Estimated by a model fitted to DFT

the NdCd (100)/BaCO3 (001) interface was studied in surrogate r²SCAN+rVV10 (remark: this method failed a lab check: work of separation), where its interfacial work of separation equals 1.01 J m-2.